Surrogate-model predictions

## monoclinic HfO₂, C incorporated on the Hf sublattice paired with P incorporated on the Hf sublattice (C_Hf–P_Hf)
ML-predicted HSE06 results
remark: shallow levels aren't counted
(+4/+3) thermodynamic transition level above the valence band edge: 0.09 eV